According to ML-r2SCAN+U shifted to the HSE06 gap, AcSnMnF6 (actinium tin manganese fluoride) (P312) has an ideal solar cell efficiency for a 0.5 μm thick absorber with direct absorption only of 0.0 %.
At the ML-DFT-r2SCAN level, CdTa2O6 (cadmium tantalum oxide) (Pmn21) shows a Young's modulus of elasticity of 200 GPa.
At the ML-r2SCAN+rVV10 level, H2Si2O3 (R-3) shows a linear pressure coefficient of E_g of -103 meV/GPa.
At the ML-r2SCAN+rVV10 shifted to the HSE06 gap level, C18H32FeN2O8P2 (P-1) shows a lowest photon energy with direct absorption coefficient α_dir ≥ 10 μm⁻¹ of 6.04 eV.
At the ML-r2SCAN+rVV10 level, MgCoP (magnesium cobalt phosphide) (P4/nmm) shows a spin polarisation of the current of 37 %.
According to ML-DFT-r2SCAN, SrZrAs2O8 (P4/mmm) has a bulk modulus of 114 GPa.
At the ML-r2SCAN+U shifted to the HSE06 gap level, Sr2GeP4O14 (C2/c) shows an ideal solar cell efficiency for a 0.5 μm thick absorber with direct absorption only of 0.0 %.
At the ML-DFT-r2SCAN level, intermetallic Ta3Pt4Zn (P4/mmm) shows an imaginary part of the dielectric constant due to interband transitions at 1.25 eV of 31.7.
At the ML-DFT-r2SCAN level, Se3Ni8Ga (R3m) shows a resistivity–mean free path product along the best axis of 16.1 ×10⁻¹⁶ Ω m².
At the ML-r2SCAN shifted to the HSE06 gap level, CuNdCsP3S7 (Pnma) shows an index of refraction n for 589 nm light of 2.47.
According to ML-DFT-r2SCAN, ZnCa3Ti4O12 (zinc calcium titanium oxide) (Pm) has an optical anisotropy Δn of 0.035.
According to ML-r2SCAN+rVV10, In4CdAs4S (R3m) has a Debye temp. of 242 K.